Values estimated by a neural network

Task: estimate the ML-r²SCAN result for PdMg4Zn [I4/mcm].
Answer: reflectivity (633 nm) 82.6 %